# Values estimated by a neural network

ML-DFT (r2SCAN) predicts that the (0 0 1) surface of Cd3PCl3 [Pm] has a surface energy of 0.16 J/m².

ML-DFT (r2SCAN) gives ScRe2 on Ga2AsP(001) an interface energy of 0.18 J/m².

ML-r²SCAN+rVV10 gives melt-quenched amorphous H5Ti95 (mass density 3.365 g cm⁻³) (remark: a learned potential made the glass) a Young's modulus of 206 GPa.

ML-r²SCAN+U gives Mg2Fe3CrO8 [R-3m] (temperature: 300 K) an isotopically pure lattice thermal conductivity of 24.3 W/(m K).

ML-r²SCAN+rVV10 predicts that the Ag(001)–Y-ended aluminium diboride-structured YB2(0001) interface (remark: this method failed a lab check) has a work of separation of 2.55 J/m².

ML-hybrid DFT (HSE06) gives TiMn3Cu5O11 [Pnnm] an electronic permittivity of 6.23.

ML-hybrid DFT (HSE06) gives N substituting for O (N_O) in C8H7F3O [P212121] (remark: further charges may be stable) a transition level above valence band (0/-1) of 2.84 eV.

ML-DFT (r2SCAN) gives Sc3HfN [I4mm] a phonon-limited resistivity at 300 K of 67 μΩ cm.

ML-r²SCAN+rVV10 gives Mn(SSiN)2·4H2O [P21/c] an electron effective mass of 1.62 electron masses.

ML-hybrid DFT (HSE06) gives the (1 3 0) surface of BaSn2O5 [Cmcm] (from the bulk band edges) an ionization energy of 6.42 eV.

an ML model of the study of adsorption in HSE06+D4 (starting from r²SCAN+rVV10's structures) predicts that the (101) surface of YCuNiBiSe4 [I41/a] has an adsorption energy of S by HSE06+D4 of -0.43 eV.

ML-DFT (r2SCAN) predicts that a Mo3Ge/ZnO(0001) stack has an interface energy of 1.06 J/m².